Calculated results with some random noise added

approximate HSE06 predicts that the S_C-Sc_Si pair in 4H-SiC (remark: at or just beyond a band edge in HSE06) has a location of ε(+1/-1) above the valence band edge of 3.91 eV. approximate HSE06 predicts that yttrium at a calcium site beside substitutional lanthanum on the calcium sublattice in CaF2 (space group Fm-3m) has a binding energy of the +2 complex of -0.55 eV.